Output of a DFT surrogate for real and hypothetical materials (not first-principles results).

amorphous Zr46K39Y15 oxynitride with 13% N; ML-r2SCAN meta-GGA (remark: a learned potential made the glass); static dielectric constant 16.0
88.9ZrO2-11.1La2O3 glass (mol%); ML-r2SCAN meta-GGA (remark: a learned potential made the glass); static dielectric constant 24.3
68B2O3-32Ta2O5 glass (mol%); ML-r2SCAN meta-GGA (remark: a learned potential made the glass); static dielectric constant 8.1
59.2SiO2-28.9Al2O3-12Ga2O3 glass (mol%); ML-r2SCAN meta-GGA (remark: a learned potential made the glass); static dielectric constant 6.40
amorphous Zr50Hf34Nb16 oxide; ML-r2SCAN meta-GGA (remark: a learned potential made the glass); static dielectric constant 22.3
87SiO2-13BaO glass (mol%); ML-r2SCAN meta-GGA (remark: a learned potential made the glass); static dielectric constant 5.45
amorphous Hf0.88B0.12O0.87N0.71; ML-r2SCAN meta-GGA (remark: a learned potential made the glass); static dielectric constant 22.6
Sb57Te18S25 glass; ML-r2SCAN meta-GGA (remark: a learned potential made the glass); static dielectric constant 38.6
74.6HfO2-17.3TiO2-8.1La2O3 glass (mol%); ML-r2SCAN meta-GGA (remark: a learned potential made the glass); static dielectric constant 21.2
amorphous Zn52Hf48 oxynitride with 22% N; ML-r2SCAN meta-GGA (remark: a learned potential made the glass); static dielectric constant 18.5
Si0.78Sr0.22O0.596N0.79 glass; ML-r2SCAN meta-GGA (remark: a learned potential made the glass); static dielectric constant 9.0
Ag40Ga28Se32 glass; ML-r2SCAN meta-GGA (remark: a learned potential made the glass); static dielectric constant 19.4
amorphous Hf86C14 oxynitride with 20% N; ML-r2SCAN meta-GGA (remark: a learned potential made the glass); static dielectric constant 20.2
amorphous Y89Pd11 oxynitride with 24% N; ML-r2SCAN meta-GGA (remark: a learned potential made the glass); static dielectric constant 20.3
81.8SiO2-7.2P2O5-7.7ZnO-3.3La2O3 glass (mol%); ML-r2SCAN meta-GGA (remark: a learned potential made the glass); static dielectric constant 5.03
20.5Ga2O3-38.6HfO2-32.5ZnO-8.4SiO2 glass (mol%); ML-r2SCAN meta-GGA (remark: a learned potential made the glass); static dielectric constant 13.8